Approximate values: calculated results with some random noise added.

For the Si<sub>C</sub>–N<sub>i</sub> center in 4H-carborundum (P6<sub>3</sub>mc) (remark: Si_C–N_i(0) is lower with its parts further apart; Si_C–N_i can rearrange into a lower defect; N_i can rearrange into a lower defect), we find the approximate hybrid DFT (HSE06) binding energy of the complex (neutral pair from neutral constituents, positive means attraction) to be about 0.18 eV.
With exchange and correlation described by approximate hybrid DFT (HSE06), the binding energy of the complex (neutral pair from neutral constituents, positive means attraction) for Sn on Ga's site next to a vacancy of Ga in InGaZnO4 (P2/m, an ordered alloy) (remark: the host may rearrange around v_Ga(0); v_Ga can rearrange into a lower defect) is about 1.34 eV.
The approximate hybrid DFT (HSE06) binding energy of the complex (neutral pair from neutral constituents, positive means attraction) for the Li<sub>Zn</sub>–Li<sub>Zn</sub> center in B4 zinc(II) oxide (remark: a level of Li_Zn(0) may be missing; Li_Zn probably holds its hole too weakly here) is about -0.1 eV.
If approximate hybrid DFT (HSE06) is used for Be on Al's site next to interstitial H in zinc-blende AlAs (F-43m), the resulting binding energy of the complex (neutral pair from neutral constituents, positive means attraction) is about 2.68 eV.
The approximate hybrid DFT (HSE06) prediction for the binding energy of the complex (neutral pair from neutral constituents, positive means attraction) of the C<sub>N</sub>–Ge<sub>Si</sub> center in β-trisilicon tetranitride is about 0.08 eV.
Property: binding energy of the complex (neutral pair from neutral constituents, positive means attraction); system: the Va<sub>Ge</sub>–O<sub>i</sub> center in zinc-blende SiGe (alloy in an ordered configuration) (remark: v_Ge–O_i can rearrange into a lower defect; v_Ge(0) can rearrange into a lower defect); approximate hybrid DFT (HSE06) value: about 2.6 eV.
The approximate hybrid DFT (HSE06) number for the binding energy of the complex (neutral pair from neutral constituents, positive means attraction) of the Na<sub>Zn</sub>–Va<sub>O</sub> center in wurtzite zinc(II) oxide (remark: a level of Na_Zn may be missing) is about 2.73 eV.
Approximate hybrid DFT (HSE06) binding energy of the complex (neutral pair from neutral constituents, positive means attraction) for the Ga<sub>Al</sub>–N<sub>O</sub> center in α-aluminium oxide (R-3c): about -0.2 eV.
Approximate hybrid DFT (HSE06) binding energy of the complex (neutral pair from neutral constituents, positive means attraction) for the As<sub>Si</sub>–F<sub>i</sub> center in 4H-carborundum: 2.94 eV.
According to approximate hybrid DFT (HSE06), the binding energy of the complex (neutral pair from neutral constituents, positive means attraction) for the Ga<sub>Zr</sub>–Ti<sub>Zr</sub> center in monoclinic zirconium oxide (P2<sub>1</sub>/c) equals 0.3 eV.
Approximate hybrid DFT (HSE06) puts the binding energy of the complex (neutral pair from neutral constituents, positive means attraction) for C on Si's site next to interstitial Li in diamond cubic Si (Fd-3m) at about -0.13 eV.
In the case of Mg on C's site next to interstitial C in C (Fd-3m) (remark: Mg_C–C_i(0) has rearranged away from the named sites), the binding energy of the complex (neutral pair from neutral constituents, positive means attraction) from approximate hybrid DFT (HSE06) is 5.4 eV.
With approximate hybrid DFT (HSE06), the binding energy of the complex (neutral pair from neutral constituents, positive means attraction) for Al on Ge's site next to F on O's site in rutile GeO2 (P42/mnm) is 3.7 eV.
The binding energy of the complex (neutral pair from neutral constituents, positive means attraction) obtained with approximate hybrid DFT (HSE06) for the O<sub>S</sub>–W<sub>Mo</sub> center in 2H-molybdenum(IV) sulfide is about 0.1 eV.
